Output of a DFT surrogate for possibly hypothetical materials (not first-principles results)

ML-DFT (PBEsol) run on Pd1 Y6 Zn5 (No. 71) finished: bulk resistivity at room temperature = 48 micro-ohm cm
ML-r2SCAN+rVV10 run on NiGe (011) on HfN (100) (remark: this method failed a lab check) finished: W_sep = 2.21 J m⁻²
ML-HSE06 + spin-orbit coupling run on GaSb₀.₉₃₇₅As₀.₀₆₂₅/GaSb interface, coherently strained to (001)-oriented InAs (remark: this method failed a lab check) finished: conduction band offset Ec(GaSb) − Ec(GaAs₀.₀₆₂₅Sb₀.₉₃₇₅) = 0.10 eV
ML-r2SCAN, quasi-harmonic to first order run on Gd2 Li6 O21 Si3 V5 (No. 15) finished: average linear CTE at 300 K (r2SCAN) = 9.1 ×10⁻⁶ K⁻¹
ML-r2SCAN meta-GGA run on Ti4MoAsO2 (P-6m2) finished: plasma frequency ωp = 3.44 eV
ML-r2SCAN meta-GGA run on Mg2 Mo3 Nb6 Pt1 (100) surface (No. 131) finished: surface energy per unit area = 2.31 J m⁻²
ML-r2SCAN meta-GGA run on LaRu2 on H-terminated diamond(111) finished: interfacial energy γ = -0.18 J m⁻²
ML-r2SCAN meta-GGA run on H6 In1 Mg1 Na1 (No. 163), temp. 300 K finished: κ_lat without phonon-isotope scattering = 4.6 W/(m K)
ML-HSE06 hybrid DFT run on Ag11Cu4Cr4SbTe20 (P-4) finished: predicted band gap = 0.00 eV
ML-r2SCAN meta-GGA run on Co4 Hf1 (121) surface (No. 87) finished: surface energy per unit area = 2.32 J m⁻²
ML-r2SCAN+rVV10 with HSE06 band edges run on molybdenum ditelluride (No. 187), fluorine replacing tellurium (F_Te), optimal growth conditions for forming the defect (remark: further charges may be stable) finished: E_form (EF at midgap) = 1.79 eV
ML-r2SCAN+rVV10 with HSE06 band edges run on P4/nmm Bi2OS2(001) on I-42m Cu2ZnGeS4(001) finished: valence band offset Ev(Bi₂OS₂) − Ev(Cu₂ZnGeS₄) = -0.61 eV
ML-r2SCAN+rVV10 run on melt-quenched amorphous 71.1ZrO₂-27.4SiO₂-1.5Ta₂O₅ (mol%) (remark: a learned potential made the glass) finished: material density = 4.71 g/cm3
ML-r2SCAN+rVV10 run on At1 Br1 N2 Sr4 (101̄4) surface (No. 166) finished: E_vac − E_VBM = 3.43 eV
ML-r2SCAN with HSE06 band edges run on ReSi on 3C-SiC(001) (remark: this method failed a lab check) finished: barrier height ΦBn = 0.50 eV
ML-r2SCAN meta-GGA run on Al1 Be2 F12 Rb3 Sn1 (No. 1) finished: hole effective mass = 11.3 mₑ